Formula	Space group	Theory	Atomization energy per atom [eV per atom]
AlCaCoGe2	I-4m2, No. 119	ML-DFT-r2SCAN	4.00